Estimates from a network trained on simulations (not calculations)

When a neutral germanium-site vacancy in triclinic ordered Ga2Ge0.25Si1.75O7 in P1 (germanium-rich environment) is calculated with ML-r2SCAN, the formation enthalpy is 10.84 eV.
When a neutral Tb vacancy in TbHg in Pm-3m (Tb-rich) is calculated with ML-r2SCAN, the formation enthalpy is 1.58 eV.
When a neutral lanthanum-site vacancy in orthorhombic Ho4ErLa3 in Pmn2_1 (lanthanum-rich environment) is calculated with ML-r2SCAN, the formation enthalpy is 1.71 eV.
We ran ML-r2SCAN+rVV10 on a neutral selenium-site vacancy in triclinic ordered SnSe0.875S0.125 in P-1 (selenium-rich environment) and found that its formation enthalpy is 2.38 eV.
We ran ML-r2SCAN on a neutral nitrogen-site vacancy in cubic YLi3N2 in Ia-3 (nitrogen-rich environment) and found that its formation enthalpy is 4.03 eV.
When a neutral barium-site vacancy in tetragonal MnBaSbF in P4/nmm (barium-rich environment) is calculated with ML-r2SCAN, the formation enthalpy is 5.22 eV.
When a neutral Zn vacancy in OZnGa in Pnma (Zn-rich) is calculated with ML-r2SCAN, the formation enthalpy is 0.61 eV.
We ran ML-r2SCAN on a neutral silicon-site vacancy in tetragonal Ca4SiSb in P4/mmm (silicon-rich environment) and found that its formation enthalpy is 2.71 eV.
When a neutral Ga vacancy in FeGaO2 in R-3m (Ga-rich) is calculated with ML-r2SCAN, the formation enthalpy is 0.58 eV.
We ran ML-r2SCAN on a neutral tin-site vacancy in tetragonal Sn3Hf in P4_2/mnm (tin-rich environment) and found that its formation enthalpy is 0.91 eV.
We ran ML-r2SCAN on a neutral oxygen-site vacancy in rhombohedral Y4PdGe3O14 in R-3m (oxygen-rich environment) and found that its formation enthalpy is 2.68 eV.
We ran ML-r2SCAN+rVV10 on a neutral Mg vacancy in MgNb2F12 in P-1 (Mg-rich) and found that its formation enthalpy is 14.45 eV.
When a neutral Ni vacancy in WNi4Pt4 in I4/mmm (Ni-rich) is calculated with ML-r2SCAN, the formation enthalpy is 1.26 eV.
We ran ML-PBEsol on a neutral Zr vacancy in Hf2ZrRu3 in P-3m1 (Zr-rich) and found that its formation enthalpy is 4.08 eV.
When a neutral molybdenum-site vacancy in monoclinic MoNiO4 in C2/m (molybdenum-rich environment) is calculated with ML-r2SCAN+U, the formation enthalpy is 10.87 eV.
We ran ML-r2SCAN on a neutral nitrogen-site vacancy in monoclinic ordered Hf0.5Zr0.25Ti0.25N in P2/m (nitrogen-rich environment) and found that its formation enthalpy is 3.43 eV.
We ran ML-r2SCAN on a neutral Ca vacancy in Ca2Cu in Pnma (Ca-rich) and found that its formation enthalpy is 1.34 eV.
When a neutral C vacancy in PaTaC2 in R-3m (C-rich) is calculated with ML-r2SCAN, the formation enthalpy is 1.76 eV.
We ran ML-r2SCAN on a neutral Sn vacancy in CuScSnS4 in Imma (Sn-rich) and found that its formation enthalpy is 3.80 eV.
When a neutral nickel-site vacancy in rhombohedral Be3Ni2Si in R3m (nickel-rich environment) is calculated with ML-r2SCAN, the formation enthalpy is 1.39 eV.
When a neutral N vacancy in Sr6P3N in R-3c (N-rich) is calculated with ML-r2SCAN, the formation enthalpy is 2.49 eV.
We ran ML-r2SCAN+rVV10 on a neutral ruthenium-site vacancy in triclinic RuAu2Te3 in P1 (ruthenium-rich environment) and found that its formation enthalpy is 1.04 eV.
When a neutral oxygen-site vacancy in tetragonal BiLi2AsO5 in P4/nmm (oxygen-rich environment) is calculated with ML-r2SCAN+U, the formation enthalpy is 2.60 eV.
When a neutral palladium-site vacancy in cubic PdAsS in P2_13 (palladium-rich environment) is calculated with ML-r2SCAN, the formation enthalpy is 1.65 eV.
We ran ML-r2SCAN on a neutral Ru vacancy in TlRu(SO4)2 in R-3 (Ru-rich) and found that its formation enthalpy is 2.60 eV.
We ran ML-r2SCAN on a neutral yttrium-site vacancy in tetragonal Pd12NbY3 in P4/mmm (yttrium-rich environment) and found that its formation enthalpy is 4.69 eV.
We ran ML-r2SCAN on a neutral hafnium-site vacancy in cubic Co16Rh7Hf6 in Fm-3m (hafnium-rich environment) and found that its formation enthalpy is 3.94 eV.
When a neutral sulfur-site vacancy in tetragonal Ag2S in P4_32_12 (sulfur-rich environment) is calculated with ML-r2SCAN, the formation enthalpy is 1.59 eV.
When a neutral Te vacancy in Sc6Ge3Se2Te in C2/m (Te-rich) is calculated with ML-r2SCAN, the formation enthalpy is 3.73 eV.
When a neutral selenium-site vacancy in monoclinic HgAlBa5RbSb2Se4 in P2/m (selenium-rich environment) is calculated with ML-r2SCAN, the formation enthalpy is 4.80 eV.
We ran ML-r2SCAN on a neutral oxygen-site vacancy in monoclinic RhNdNa2O4 in C2/m (oxygen-rich environment) and found that its formation enthalpy is 3.83 eV.
When a neutral germanium-site vacancy in trigonal ordered Ti1.5Zr0.5GeN in P3m1 (germanium-rich environment) is calculated with ML-r2SCAN, the formation enthalpy is 1.35 eV.